Surrogate-model predictions

Hf0.5Zr0.5O2 in hafnia's polar orthorhombic form, with Hf and Zr in alternate (001) planes, single Be atom replacing Zr and O occupying one Hf site on neighbouring sites by estimated HSE06 -> pair binding energy (Be_Zr(-2) + O_Hf(-5) → Be_Zr–O_Hf(-7)) -0.69 eV
monoclinic HfO2, In occupying one Hf site and a single Nb atom replacing Hf on neighbouring sites by estimated HSE06 (remark: shallow levels aren't counted) -> (0/-1) level measured from the valence band maximum 4.02 eV
β-Ga2O3, complex of Mo occupying one Ga site and an extra C atom between lattice sites at nearest-neighbour separation by ML-predicted HSE06 (remark: shallow levels aren't counted) -> energy of the +4/+3 transition above the valence band top 1.41 eV
wurtzite GaN, Sr on the Ga sublattice with Cd at a site normally held by Ga as its nearest neighbour by ML-estimated HSE06 -> binding energy (attraction positive) for Cd_Ga(0) + Sr_Ga(+1) → Cd_Ga–Sr_Ga(+1) 0.34 eV